Machine-learning estimates, not calculations

Q: What does ML-r2SCAN give for mobile interstitial Fe with charge 0 in wurtzite GaN?
A: The migration barrier is 1 eV.

Task: estimate the ML-predicted HSE06 result for Al on Zn's site next to Sr on Ga's site in crystalline InGaZnO4, with Ga and Zn ordered in rows (remark: shallow levels aren't counted).
Answer: thermodynamic charge transition level (+1/0) from the valence band 0.43 eV

Task: estimate the estimated HSE06 result for the Re interstitial [+2] in monoclinic ZrO2.
Answer: migration barrier 3.17 eV

Q: What does ML-predicted HSE06 give for the Li_In-Se_P complex in cubic InP [F-43m] (remark: shallow levels aren't counted)?
A: The 0/-1 ionization level above the VBM is 0.1 eV.